Estimates, from a fitted model

Sr2FeN2? ML-estimated E_g is 1.1 electronvolts.
MnIn4I6? ML-estimated average volume per atom is 34 Å³.
CaNd4Se6O? ML-estimated E_g is 2.3 electronvolts.
Lu2FeGa8? ML-estimated bulk modulus B is 90 GPa.